## amorphous Hf60Al27B13 oxide
ML-r2SCAN meta-GGA results
remark: a learned potential made the glass
static relative permittivity: 14.5

## amorphous Si73Al15B12 oxide
ML-r2SCAN meta-GGA results
remark: a learned potential made the glass
static relative permittivity: 4.05

## non-crystalline Ba₃₂C₂₁N₁₁H₃₆ (ρ = 2.240 g/cm³)
ML-r2SCAN meta-GGA results
remark: a learned potential made the glass
static relative permittivity: 13.9

## amorphous Nb42Sn26Hf25Bi7 oxide
ML-r2SCAN meta-GGA results
remark: a learned potential made the glass
static relative permittivity: 18.9

## non-crystalline (HfO₂)₀.₆₀₁(ZrO₂)₀.₂₀₈(Al₂O₃)₀.₀₉₃(TiO₂)₀.₀₉₈
ML-r2SCAN meta-GGA results
remark: a learned potential made the glass
static relative permittivity: 19.0

## non-crystalline Si₀.₅₇Al₀.₄₃O₀.₈₅₆N₀.₆₂
ML-r2SCAN meta-GGA results
remark: a learned potential made the glass
static relative permittivity: 7.7

## amorphous Cr61Hf22Si17 oxide
ML-r2SCAN meta-GGA results
remark: a learned potential made the glass
static relative permittivity: 10.4

## amorphous In65Si24Ge11 oxide
ML-r2SCAN meta-GGA results
remark: a learned potential made the glass
static relative permittivity: 12.0

## non-crystalline (ZnO)₀.₇₃₈(MgO)₀.₁₉₃(B₂O₃)₀.₀₅₃(In₂O₃)₀.₀₁₆
ML-r2SCAN meta-GGA results
remark: a learned potential made the glass
static relative permittivity: 11.1

## non-crystalline (HfO₂)₀.₅₃(ZnO)₀.₃₁(SiO₂)₀.₁₆
ML-r2SCAN meta-GGA results
remark: a learned potential made the glass
static relative permittivity: 14.8

## non-crystalline (Al₂O₃)₀.₄₁₈(MgO)₀.₅₀₇(Ta₂O₅)₀.₀₇₅
ML-r2SCAN meta-GGA results
remark: a learned potential made the glass
static relative permittivity: 10.1

## non-crystalline (In₂O₃)₀.₄₈₄(Ga₂O₃)₀.₁₅₆(ZnO)₀.₂₉₅(SnO₂)₀.₀₆₆
ML-r2SCAN meta-GGA results
remark: a learned potential made the glass
static relative permittivity: 15.0